Estimates, from a fitted model

Columns: ML-estimated forbidden gap [eV]; ML-estimated highest phonon frequency [cm⁻¹]; ML-estimated formation enthalpy [eV/at.]; ML-estimated bulk modulus B [gigapascals]; ML-estimated mean atomic volume [Å³]
Lu₃GaCuO₇ | 2.61, 735, -3.00, 160, 12.21
BaTi0.79Sn0.21O3 | 3.31, 750, -3.25, 140, 13.16
ZnHo2Se4 (Fd-3m) | 1.77, 232, -1.73, 64, 26.2
InAs₀.₇N₀.₃ | 0.31, 427, -0.15, 74, 23.8
Sr0.3Ni0.7H2O2 | 3.72, 3617, -1.40, 49, 8.64
Tl₄As₄Pb₂C₂S₁₅ | 2.01, 823, -0.24, 20, 24.6
La₄Zn₂As₅ (No. 164) | 0.36, 231, -1.27, 67, 25.7
KLaNd2GeO7 | 4.86, 747, -3.16, 110, 15.02